Estimated by a model fitted to DFT

We ran ML-estimated HSE06 on a V_N vacancy next to a Cl_i interstitial in wurtzite AlN (remark: shallow levels aren't counted) and found that its position of the +2/+1 level above the VBM is 2.2 eV.

When an interstitial Zn atom immediately neighbouring an interstitial Cr atom in wurtzite ZnO in P63mc is calculated with ML-estimated HSE06 (remark: shallow levels aren't counted), the (+4/+3) level measured from the valence band maximum is 0.71 eV.

When the nearest-neighbour pair of one Al atom in place of a host Ge atom and Lu occupying one Ge site in rutile GeO2 is calculated with ML-HSE06 (remark: shallow levels aren't counted), the ε(+1/0) above the valence band maximum is 0.15 eV.

When a nearest-neighbor pair of a Cu_i interstitial and a vacant Si site in 4H-SiC is calculated with ML-HSE06, the defect-pair binding energy for v_Si(-2) + Cu_i(-1) → v_Si–Cu_i(-3) is 4.1 eV.